Estimates, from a fitted model

compound | ML-estimated a lattice parameter [Å]
Tl3Te4Nb [I-43m]: 8.49
SmMn2Ge1.7Si0.3 [I4/mmm]: 4.062
Cr13Os [Fm-3c]: 7.84
Rb3Sb2Ir3 [R-3m]: 5.310
CsFAs2 [P4/mmm]: 5.795
Cs3DyGe2O7 [P6_3/mcm]: 9.23
ErPdMn [F-43m]: 6.81
CaZnH4 [I4_1/a]: 5.033
SrCa2As2 [I4/mmm]: 4.800
AgGaGe [F-43m]: 6.84
K2H2PtC4N4O [P61]: 9.28
Lu8.31PdCd4.69 [P63/mmc]: 8.90
Tb2Co12Ge7 [P63/m]: 7.18
CePdP3 [I4mm]: 6.94
Mn1.22Sn2.78 [P6_3/mmc]: 7.73
Y2Cr0.2Ga0.8SbO7 [Fd-3m]: 10.59
LaCu1.51Co1.49 [R-3m]: 4.681
Cr1.62V1.38Ga [Pm-3n]: 5.075
Cs2NaH6N3 [P4_2/m]: 7.81
Na2V2As2O [I4/mmm]: 3.828
SrScSi4N7 [P6_3mc]: 5.679
NiHg2 [Pa-3]: 5.647
Nd2AuO5 [P4/ncc]: 6.96
La3CoAlS7 [P63]: 10.19